Surrogate-model predictions

ML-predicted r²SCAN+rVV10 predicts that delafossite PtCoO$_2$ (01$\bar{1}$2) on cubic TiIr$_3$ (100) has an ideal work of separation (W$_{sep}$) of 3.74 J/m².
ML-predicted r²SCAN+rVV10 gives hcp Er (0001) on orthorhombic perovskite BaTiO$_3$ (100) (remark: this method failed a lab check: work of separation) an ideal work of separation (W$_{sep}$) of 3.02 J/m².
ML-predicted r²SCAN+rVV10 gives V (110)/K2NiF4-type Sr$_2$TiO$_4$ (001) (remark: this method failed a lab check: a work of adhesion's change between two substrates) a separation work of 1.59 J/m².
ML-predicted r²SCAN+rVV10 gives trigonal Ag$_2$BaS$_2$ (10$\bar{1}$1) on olivine-type BeAl$_2$O$_4$ (100) an ideal work of separation (W$_{sep}$) of 1.34 J/m².
ML-predicted r²SCAN+rVV10 gives hexagonal Ru$_7$B$_3$ (0001) on body-centered cubic K (111) an ideal work of separation (W$_{sep}$) of 1.58 J/m².
ML-predicted r²SCAN+rVV10 gives R-3m Bi4Se3(0001) on I-42d CuAlTe2(110) (remark: this method failed a lab check: work of separation) an ideal work of separation (W$_{sep}$) of 0.28 J/m².
ML-predicted r²SCAN+rVV10 gives CoAl (110)/antifluorite-type Na$_2$O (110) (remark: this method failed a lab check: a work of adhesion's change between two substrates) a separation work of 1.27 J/m².
ML-predicted r²SCAN+rVV10 gives tetragonal KAlF$_4$ (001) on cubic MgS (100) an ideal work of separation (W$_{sep}$) of 0.19 J/m².
ML-predicted r²SCAN+rVV10 gives P4/nmm TaMoN(001) on I41/amd Mo2N(101) an ideal work of separation (W$_{sep}$) of 3.18 J/m².
ML-predicted r²SCAN+rVV10 gives cubic MgAg (110) on cubic Nb$_3$Sn (110) an ideal work of separation (W$_{sep}$) of 2.75 J/m².
ML-predicted r²SCAN+rVV10 gives hexagonal VB$_2$ (10$\bar{1}$2) on cubic GaP (110) (remark: this method failed a lab check: work of separation) an ideal work of separation (W$_{sep}$) of 2.19 J/m².
ML-predicted r²SCAN+rVV10 gives tetragonal CuAlSe$_2$ (110) on tetragonal CuGaS$_2$ (110) an ideal work of separation (W$_{sep}$) of 1.26 J/m².